an ML model of a dielectric-dependent hybrid + SOC predicts that the junction between NaNb₀.₂₅Ta₀.₇₅O₃ and BiGaO₃, pseudomorphic on PrScO₃(001) (remark: this method failed a lab check) has a CBO (BiGaO₃ − NaTa₀.₇₅Nb₀.₂₅O₃) of 0.18 eV. an ML model of a dielectric-dependent hybrid + SOC predicts that the junction between SrTiO₃ and BaGe₀.₂₅Zr₀.₇₅O₃, pseudomorphic on K₀.₅Ag₀.₅NbO₃(001) (remark: this method failed a lab check) has a CBO (BaZr₀.₇₅Ge₀.₂₅O₃ − SrTiO₃) of 1.58 eV. an ML model of a dielectric-dependent hybrid + SOC predicts that NaTa0.25Nb0.75O3/PbHfO3 on Ba0.5Pb0.5TiO3(001) (remark: this method failed a lab check) has a CBO (PbHfO₃ − NaTa₀.₂₅Nb₀.₇₅O₃) of 0.53 eV. an ML model of a dielectric-dependent hybrid + SOC gives the junction between CaSn₀.₇₅Zr₀.₂₅O₃ and PbGe₀.₅Hf₀.₅O₃, pseudomorphic on SrTiO₃(001) (remark: this method failed a lab check) a CBO (PbHf₀.₅Ge₀.₅O₃ − CaZr₀.₂₅Sn₀.₇₅O₃) of -1.27 eV. an ML model of a dielectric-dependent hybrid + SOC predicts that the junction between β-Al₀.₂₅In₀.₅Ga₁.₂₅O₃ and β-In₀.₅Al₀.₅GaO₃, pseudomorphic on β-AlIn₀.₂₅Ga₀.₇₅O₃(2̄01) (remark: this method failed a lab check) has a CBO (β-Al₀.₅In₀.₅GaO₃ − β-Al₀.₂₅In₀.₅Ga₁.₂₅O₃) of 0.14 eV. an ML model of a dielectric-dependent hybrid + SOC predicts that the junction between β-Al₀.₂₅In₀.₅Ga₁.₂₅O₃ and β-Al₁.₅In₀.₂₅Ga₀.₂₅O₃, pseudomorphic on β-Ga₂O₃(2̄01) (remark: this method failed a lab check) has a CBO (β-Al₁.₅In₀.₂₅Ga₀.₂₅O₃ − β-Al₀.₂₅In₀.₅Ga₁.₂₅O₃) of 1.03 eV. an ML model of a dielectric-dependent hybrid + SOC gives SrZrO3/Sr0.5Pb0.5Zr0.75Ti0.25O3 on Sr0.5Pb0.5HfO3(001) (remark: this method failed a lab check) a CBO (Sr₀.₅Pb₀.₅Zr₀.₇₅Ti₀.₂₅O₃ − SrZrO₃) of -1.13 eV. an ML model of a dielectric-dependent hybrid + SOC gives the junction between β-In₀.₂₅Al₀.₇₅GaO₃ and β-Ga₁.₂₅Al₀.₇₅O₃, pseudomorphic on β-Al₀.₂₅Ga₁.₇₅O₃(010) (remark: this method failed a lab check) a CBO (β-Al₀.₇₅Ga₁.₂₅O₃ − β-Al₀.₇₅In₀.₂₅GaO₃) of 0.28 eV. an ML model of a dielectric-dependent hybrid + SOC predicts that CaZr0.75Hf0.25O3/CaTiO3 on LaAl0.75Lu0.25O3(001) (remark: this method failed a lab check) has a CBO (CaTiO₃ − CaZr₀.₇₅Hf₀.₂₅O₃) of -1.93 eV. an ML model of a dielectric-dependent hybrid + SOC gives the junction between SrTiO₃ and LaLuO₃, pseudomorphic on Ba₀.₅Sr₀.₅ZrO₃(001) (remark: this method failed a lab check) a CBO (LaLuO₃ − SrTiO₃) of 3.30 eV. an ML model of a dielectric-dependent hybrid + SOC gives the junction between Ag₀.₅K₀.₅NbO₃ and BiLuO₃, pseudomorphic on PbSnO₃(001) (remark: this method failed a lab check) a CBO (BiLuO₃ − K₀.₅Ag₀.₅NbO₃) of 1.55 eV. an ML model of a dielectric-dependent hybrid + SOC predicts that β-Al1.25In0.5Ga0.25O3/β-Al1.25In0.25Ga0.5O3 on β-Ga2O3(001) (remark: this method failed a lab check) has a CBO (β-Al₁.₂₅In₀.₂₅Ga₀.₅O₃ − β-Al₁.₂₅In₀.₅Ga₀.₂₅O₃) of 0.22 eV. an ML model of a dielectric-dependent hybrid + SOC gives the junction between Sr₀.₅Ca₀.₅Hf₀.₂₅Sn₀.₇₅O₃ and LaGa₀.₅Al₀.₅O₃, pseudomorphic on SrHfO₃(001) (remark: this method failed a lab check) a CBO (LaAl₀.₅Ga₀.₅O₃ − Sr₀.₅Ca₀.₅Hf₀.₂₅Sn₀.₇₅O₃) of 0.73 eV. an ML model of a dielectric-dependent hybrid + SOC gives the junction between Ag₀.₅K₀.₅NbO₃ and PbSn₀.₇₅Hf₀.₂₅O₃, pseudomorphic on Sr₀.₅Pb₀.₅ZrO₃(001) (remark: this method failed a lab check) a CBO (PbHf₀.₂₅Sn₀.₇₅O₃ − K₀.₅Ag₀.₅NbO₃) of 0.99 eV. an ML model of a dielectric-dependent hybrid + SOC gives La0.5Y0.5Sc0.75Lu0.25O3/CaZr0.5Ti0.5O3 on SrTiO3(001) (remark: this method failed a lab check) a CBO (CaZr₀.₅Ti₀.₅O₃ − La₀.₅Y₀.₅Sc₀.₇₅Lu₀.₂₅O₃) of -2.09 eV. an ML model of a dielectric-dependent hybrid + SOC predicts that the junction between β-Al₀.₂₅In₀.₂₅Ga₁.₅O₃ and β-Ga₁.₅In₀.₅O₃, pseudomorphic on β-Ga₂O₃(010) (remark: this method failed a lab check) has a CBO (β-In₀.₅Ga₁.₅O₃ − β-Al₀.₂₅In₀.₂₅Ga₁.₅O₃) of -0.49 eV. an ML model of a dielectric-dependent hybrid + SOC predicts that the junction between NaSbO₃ and Ba₀.₅Sr₀.₅Hf₀.₂₅Ti₀.₇₅O₃, pseudomorphic on SrTiO₃(001) (remark: this method failed a lab check) has a CBO (Ba₀.₅Sr₀.₅Hf₀.₂₅Ti₀.₇₅O₃ − NaSbO₃) of 1.22 eV. an ML model of a dielectric-dependent hybrid + SOC gives LaGa0.75Sc0.25O3/SrZr0.5Sn0.5O3 on AgNbO3(001) (remark: this method failed a lab check) a CBO (SrZr₀.₅Sn₀.₅O₃ − LaGa₀.₇₅Sc₀.₂₅O₃) of -0.11 eV. an ML model of a dielectric-dependent hybrid + SOC gives the junction between Bi₀.₅La₀.₅ScO₃ and SrSnO₃, pseudomorphic on LaScO₃(001) (remark: this method failed a lab check) a CBO (SrSnO₃ − La₀.₅Bi₀.₅ScO₃) of -0.95 eV. an ML model of a dielectric-dependent hybrid + SOC predicts that the junction between KTaO₃ and BaGe₀.₂₅Hf₀.₇₅O₃, pseudomorphic on K₀.₅Na₀.₅Nb₀.₅Sb₀.₅O₃(001) (remark: this method failed a lab check) has a CBO (BaHf₀.₇₅Ge₀.₂₅O₃ − KTaO₃) of 2.18 eV. an ML model of a dielectric-dependent hybrid + SOC gives KTaO3/Ba0.5Ca0.5Hf0.25Sn0.75O3 on PrScO3(001) (remark: this method failed a lab check) a CBO (Ba₀.₅Ca₀.₅Hf₀.₂₅Sn₀.₇₅O₃ − KTaO₃) of 0.96 eV. an ML model of a dielectric-dependent hybrid + SOC predicts that the junction between β-Ga₁.₅Al₀.₅O₃ and β-Ga₀.₇₅Al₁.₂₅O₃, pseudomorphic on β-Al₀.₂₅Ga₁.₇₅O₃(001) (remark: this method failed a lab check) has a CBO (β-Al₁.₂₅Ga₀.₇₅O₃ − β-Al₀.₅Ga₁.₅O₃) of 0.73 eV. an ML model of a dielectric-dependent hybrid + SOC gives the junction between LaAlO₃ and SrHfO₃, pseudomorphic on PbTiO₃(001) (remark: this method failed a lab check) a CBO (SrHfO₃ − LaAlO₃) of 0.49 eV. an ML model of a dielectric-dependent hybrid + SOC gives β-Al1.25In0.25Ga0.5O3/β-Al0.75Ga1.25O3 on β-Al0.5In0.5GaO3(010) (remark: this method failed a lab check) a CBO (β-Al₀.₇₅Ga₁.₂₅O₃ − β-Al₁.₂₅In₀.₂₅Ga₀.₅O₃) of -0.02 eV. an ML model of a dielectric-dependent hybrid + SOC predicts that the junction between KSb₀.₇₅Ta₀.₂₅O₃ and Sr₀.₅Ba₀.₅TiO₃, pseudomorphic on SrSn₀.₅Ti₀.₅O₃(001) (remark: this method failed a lab check) has a CBO (Ba₀.₅Sr₀.₅TiO₃ − KTa₀.₂₅Sb₀.₇₅O₃) of 1.03 eV. an ML model of a dielectric-dependent hybrid + SOC gives SrGeO3/SrTiO3 on GdScO3(001) (remark: this method failed a lab check) a CBO (SrTiO₃ − SrGeO₃) of 1.34 eV. an ML model of a dielectric-dependent hybrid + SOC predicts that the junction between β-Al₁.₂₅In₀.₂₅Ga₀.₅O₃ and β-Ga₀.₅Al₁.₅O₃, pseudomorphic on β-Al₁.₂₅In₀.₅Ga₀.₂₅O₃(2̄01) (remark: this method failed a lab check) has a CBO (β-Al₁.₅Ga₀.₅O₃ − β-Al₁.₂₅In₀.₂₅Ga₀.₅O₃) of 0.39 eV. an ML model of a dielectric-dependent hybrid + SOC predicts that the junction between β-Ga₁.₇₅In₀.₂₅O₃ and β-Al₀.₇₅In₀.₅Ga₀.₇₅O₃, pseudomorphic on β-Al₀.₇₅Ga₁.₂₅O₃(001) (remark: this method failed a lab check) has a CBO (β-Al₀.₇₅In₀.₅Ga₀.₇₅O₃ − β-In₀.₂₅Ga₁.₇₅O₃) of 0.18 eV. an ML model of a dielectric-dependent hybrid + SOC predicts that the junction between BaTiO₃ and LaLuO₃, pseudomorphic on BiLuO₃(001) (remark: this method failed a lab check) has a CBO (LaLuO₃ − BaTiO₃) of 3.54 eV. an ML model of a dielectric-dependent hybrid + SOC gives Sr0.5Ca0.5ZrO3/LaScO3 on BaSnO3(001) (remark: this method failed a lab check) a CBO (LaScO₃ − Sr₀.₅Ca₀.₅ZrO₃) of 0.67 eV. an ML model of a dielectric-dependent hybrid + SOC gives the junction between AgNbO₃ and PbZrO₃, pseudomorphic on SrHfO₃(001) (remark: this method failed a lab check) a CBO (PbZrO₃ − AgNbO₃) of 1.28 eV. an ML model of a dielectric-dependent hybrid + SOC gives the junction between Sr₀.₅Ba₀.₅TiO₃ and KNb₀.₅Ta₀.₅O₃, pseudomorphic on SrSnO₃(001) (remark: this method failed a lab check) a CBO (KTa₀.₅Nb₀.₅O₃ − Ba₀.₅Sr₀.₅TiO₃) of -0.21 eV.